Approximate values from a learned model for materials that may not exist:

Compound	Symmetry	Functional	Remark	Result
C4H7AsO2S2	Cm	ML-r2SCAN+rVV10	-	elastic shear modulus 6.5 GPa
amorphous SiO2/HfO2 with a mixed-oxide dipole layer (50% Cs, 50% Mg)	-	ML-r²SCAN	a learned potential made the glass; this method failed a lab check; the HfO2 is largely crystalline	ΔVth -1.381 V
cubic Nb(111)/hexagonal TaSi2(0001)	-	ML-r2SCAN+rVV10	this method failed a lab check	work of separation 4.41 J/m²
Li5Y5Si4N12	P-4b2	ML-r²SCAN	-	effective hole mass 1.43 m_e